Calculated results with some random noise added

We ran approximate HSE06 on the nearest-neighbour configuration of the Sr_La substitutional defect and H at an interstitial site in hexagonal La2O3 (P-3m1) (remark: the host may rearrange around Sr_La–H_i(+1)) and found that its thermodynamic +1/0 level above the valence band is 0.78 eV.